## As5GeK3Zn4 (No. 145)
ML-r2SCAN, quasi-harmonic to first order results
mean linear thermal expansion coefficient at 300 K from r2SCAN: 18.0 ×10⁻⁶ K⁻¹

## WMnNi14 (I4/mmm)
ML-r2SCAN meta-GGA results
unscreened plasma frequency: 3.04 eV